Machine-learning estimates for possibly hypothetical materials:

ML-r2SCAN on a learned potential's paths predicts that V_Rh migration in PtRhSr6 (P-31c) (path: the easiest) has an activation energy for migration of 1.69 eV.